# Output of a DFT surrogate for materials that may not exist (not simulated directly)

Q: What does ML-DFT (r2SCAN) give for the a-SiO₂/a-HfO₂ heterostructure with a ternary oxide interlayer of 75 cation% Be and 25 cation% Sr (remark: a learned potential made the glass; this method failed a lab check; the HfO2 is largely crystalline)?
A: The shift in threshold voltage is -0.315 V.

Task: estimate the ML-DFT (r2SCAN) result for the a-SiO₂/a-HfO₂ heterostructure with a ternary oxide interlayer of 75 cation% Zr and 25 cation% Ce (remark: a learned potential made the glass; this method failed a lab check; the HfO2 is largely crystalline).
Answer: shift in threshold voltage -0.294 V

Q: What does ML-DFT (r2SCAN) give for the a-SiO₂/a-HfO₂ heterostructure with a ternary oxide interlayer of 75 cation% Sr and 25 cation% Zr (remark: a learned potential made the glass; this method failed a lab check; the HfO2 is largely crystalline)?
A: The shift in threshold voltage is -0.946 V.

Task: estimate the ML-DFT (r2SCAN) result for amorphous SiO2/HfO2 with an oxide layer of 75% La and 25% Ti (remark: a learned potential made the glass; this method failed a lab check; the HfO2 is largely crystalline).
Answer: shift in threshold voltage -0.496 V

Task: estimate the ML-DFT (r2SCAN) result for the a-SiO₂/a-HfO₂ heterostructure with a ternary oxide interlayer of 75 cation% Sn and 25 cation% P (remark: a learned potential made the glass; this method failed a lab check; the HfO2 is largely crystalline).
Answer: shift in threshold voltage -0.159 V

Q: What does ML-DFT (r2SCAN) give for amorphous SiO2/HfO2 with an oxide layer of 75% Ho and 25% Pa (remark: a learned potential made the glass; this method failed a lab check; the HfO2 is largely crystalline)?
A: The shift in threshold voltage is -0.222 V.

Q: What does ML-DFT (r2SCAN) give for the a-SiO₂/a-HfO₂ heterostructure with a ternary oxide interlayer of 75 cation% Sc and 25 cation% Bi (remark: a learned potential made the glass; this method failed a lab check; the HfO2 is largely crystalline)?
A: The shift in threshold voltage is -0.307 V.

Task: estimate the ML-DFT (r2SCAN) result for the a-SiO₂/a-HfO₂ heterostructure with a ternary oxide interlayer of 50 cation% Ba and 50 cation% Ga (remark: a learned potential made the glass; this method failed a lab check; the HfO2 is largely crystalline).
Answer: shift in threshold voltage -0.747 V

Q: What does ML-DFT (r2SCAN) give for amorphous SiO2/HfO2 with an oxide layer of Ti, at 3.6×10¹⁴ cations/cm² (remark: a learned potential made the glass; this method failed a lab check; the HfO2 is largely crystalline)?
A: The shift in threshold voltage is -0.090 V.

Q: What does ML-DFT (r2SCAN) give for amorphous SiO2/HfO2 with an oxide layer of 75% Al and 25% Ta (remark: a learned potential made the glass; this method failed a lab check; the HfO2 is largely crystalline)?
A: The shift in threshold voltage is 0.147 V.

Task: estimate the ML-DFT (r2SCAN) result for the a-SiO₂/a-HfO₂ heterostructure with a ternary oxide interlayer of 75 cation% Ho and 25 cation% Ga (remark: a learned potential made the glass; this method failed a lab check; the HfO2 is largely crystalline).
Answer: shift in threshold voltage -0.265 V

Task: estimate the ML-DFT (r2SCAN) result for the a-SiO₂/a-HfO₂ heterostructure with a ternary oxide interlayer of 50 cation% U and 50 cation% Zr (remark: a learned potential made the glass; this method failed a lab check; the HfO2 is largely crystalline).
Answer: shift in threshold voltage -0.174 V

Q: What does ML-DFT (r2SCAN) give for amorphous SiO2/HfO2 with an oxide layer of 50% Ga and 50% Y (remark: a learned potential made the glass; this method failed a lab check; the HfO2 is largely crystalline)?
A: The shift in threshold voltage is -0.173 V.

Q: What does ML-DFT (r2SCAN) give for the a-SiO₂/a-HfO₂ heterostructure with a ternary oxide interlayer of 75 cation% Ga and 25 cation% Sr (remark: a learned potential made the glass; this method failed a lab check; the HfO2 is largely crystalline)?
A: The shift in threshold voltage is -0.316 V.

Task: estimate the ML-DFT (r2SCAN) result for the a-SiO₂/a-HfO₂ heterostructure with a ternary oxide interlayer of 75 cation% Sr and 25 cation% Ti (remark: a learned potential made the glass; this method failed a lab check; the HfO2 is largely crystalline).
Answer: shift in threshold voltage -0.921 V

Task: estimate the ML-DFT (r2SCAN) result for the a-SiO₂/a-HfO₂ heterostructure with a ternary oxide interlayer of 75 cation% Pr and 25 cation% Sc (remark: a learned potential made the glass; this method failed a lab check; the HfO2 is largely crystalline).
Answer: shift in threshold voltage -0.518 V